Estimates, from a fitted model

Columns: ML-estimated tensile modulus [GPa]; ML-estimated Debye temperature θ_D [K]; ML-estimated enthalpy of formation [eV per atom]; ML-estimated volume per atom [Å³]; ML-estimated melting point [K]
V0.5Zr0.5C0.88 is 400, 707, -0.79, 11.43, 2900
intermetallic NbHfV is 90, 208, -0.06, 18.29, 1900
CaNi3Zr4O12 is 230, 586, -2.94, 11.16, 2200
trigonal CdH₁₄Li₁₀O₄ [No. 154] is 49, 493, -0.84, 8.94, 600
neodymium strontium gallium oxide (Nd₂SrGa₂O₇) is 200, 492, -3.09, 12.60, 1900
Dy₅Ba₅Al₁₂Si₆Fe₄ is 110, 329, -0.52, 21.5, 1500
Ti₀.₅₄Ta₀.₂₂V₀.₁₉₂Nb₀.₀₄₈C is 480, 744, -0.83, 10.36, 3000
cubic titanium vanadium sulfide (TiV₂S₇) [No. 205] is 54, 305, -1.01, 19.85, 1100